* Ca₆Mg₂SeS₃O₁₆ (space group Cmm2): ML-r²SCAN+U zero-point vibrational energy (ZPVE) 77 meV/atom
* Hg₃H₆LiO₇P (space group P1̄): ML-r²SCAN+rVV10 zero-point vibrational energy (ZPVE) 143 meV/atom
* LaPdIn (space group P6̄2m): ML-r²SCAN zero-point vibrational energy (ZPVE) 18 meV/atom
* Y5ScGa6S3O15 (space group C2/m): ML-r²SCAN zero-point vibrational energy (ZPVE) 62 meV/atom
* LaMnNbO6 (space group P312): ML-r²SCAN+U zero-point vibrational energy (ZPVE) 68 meV/atom
* C₁₇H₁₄O₂ (space group Cc): ML-r²SCAN zero-point vibrational energy (ZPVE) 209 meV/atom
* ordered Rb₀.₅Na₀.₅DyO₂ (space group P6₃mc): ML-r²SCAN zero-point vibrational energy (ZPVE) 48 meV/atom
* Ca₈N₅Cl (space group I4̄): ML-r²SCAN zero-point vibrational energy (ZPVE) 48 meV/atom